| Formula | Space group | Case | Method | Result |
|---|---|---|---|---|
| ordered BaSe₀.₂S₀.₈ | #10 | at 300 K | ML-r2SCAN+rVV10 | median phonon lifetime (heat-carrying modes) 27.8 ps |
| mercury scandium fluoride (HgScF₅) | #2 | - | ML-r2SCAN+rVV10 shifted to the HSE06 gap | ideal solar cell efficiency for a 0.5 μm thick absorber with direct absorption only 0.0 % |
| magnesium indium selenide (Mg₂In₂Se₅) | #143 | at 300 K | ML-r2SCAN meta-GGA | median phonon lifetime (heat-carrying modes) 20.6 ps |
| CdAs₂O₆ (cadmium metaarsenate) | #193 | - | ML-r2SCAN and r2SCAN+rVV10 | maximum polar-mode LO frequency ωLO 775 1/cm |
| CsNiCl₃ (cesium nickel trichloride) | #194 | - | ML-r2SCAN+U+rVV10 | phonon free energy at 100 K 20.9 meV atom⁻¹ |
| potassium iron zirconium oxide (KFeZrO₄) | #173 | - | ML-r2SCAN+U shifted to the HSE06 gap | ordinary refractive index at 589 nm 1.85 |
| intermetallic Hf₄AgIn | #65 | - | ML-r2SCAN meta-GGA | absorptance averaged over the solar spectrum in the opaque limit 43.8 % |
| Zr2Pt2SnGe | Pm | - | ML-r2SCAN shifted to the HSE06 gap | static index of refraction (electronic only) 3.89 |